# Output of a DFT surrogate for materials that may not exist (not calculations)

Calculations on Sb3 Se9 Sm3 Te2 Zn1 (#62) with ML-r2SCAN+rVV10 yield a K0 of 47 GPa.
Calculations on the V-Fe-Ni-Pd compound V₈FeNi₅Pd₂ (#12) with ML-r²SCAN yield a K0 of 189 GPa.
With ML-r2SCAN+rVV10, we obtain for the zinc magnesium gallium selenide ZnMg₂GaSe₄ (#14) a K0 of 44 GPa.
Calculations on the rhodium nickel arsenide RhNiAs₂ (#58) with ML-r²SCAN yield a K0 of 160 GPa.
With ML-r2SCAN+rVV10, we obtain for B3 Ga3 O14 Sr5 (#164) a K0 of 125 GPa.
With ML-r²SCAN, we obtain for the La-Mg-Cu-Sn compound LaMgCuSn₂ (#119) a K0 of 65 GPa.
With ML-r²SCAN, we obtain for Cl1 Cs1 Mo2 O8 Th1 (#14) a K0 of 32 GPa.
With ML-r²SCAN, we obtain for As2 Ca1 Ga2 O7 (#155) a K0 of 75 GPa.
With ML-r²SCAN, we obtain for In7 Mg7 Nb1 Sr24 Y1 (#63) a K0 of 21 GPa.
With ML-r²SCAN, we obtain for As2 K1 O8 Sb1 (#62) a K0 of 40 GPa.
With ML-r2SCAN+rVV10, we obtain for the potassium strontium tantalum phosphide K₅SrTaP₄ (#9) a K0 of 26 GPa.
With ML-r²SCAN, we obtain for Mg2ZrTi2SiN4 (R3m) a K0 of 183 GPa.
With ML-r²SCAN, we obtain for the Cr-Ni-Ga compound Cr₃Ni₁₂Ga (#123) a K0 of 200 GPa.
With ML-r²SCAN, we obtain for the Ni-V compound NiV₂ (#194) a K0 of 206 GPa.
With ML-r²SCAN, we obtain for Ag3 Al7 Ga10 O29 Si1 (#144) a K0 of 155 GPa.
Calculations on the yttrium magnesium telluride Y₆MgTe₈ (#225) with ML-r2SCAN+rVV10 yield a K0 of 57 GPa.